Estimated by a model fitted to DFT

crystal; symmetry; system; method; result
silicon; -; Ag on Si's site next to In on Si's site; estimated HSE06; binding energy of the neutral pair 1.4 eV
baddeleyite-type HfO2; -; Be on Hf's site next to interstitial Li; estimated HSE06; energy lowering upon pairing, Be_Hf(-2) + Li_i(+1) → Be_Hf–Li_i(-1) 1.81 eV
3C-SiC; F-43m; Ag on Si's site next to N on C's site; estimated HSE06; complex binding energy with E_F at the valence band's top 0.7 eV
wurtzite GaN; -; single Y atom replacing Ga directly beside the Mn_i defect; ML-predicted HSE06; binding energy (positive if they attract) (between neutral defects) 0.25 eV